Ca2Pd2In3Sn (space group Cm) by ML-r²SCAN => reflectance (650 nm) 53.8 %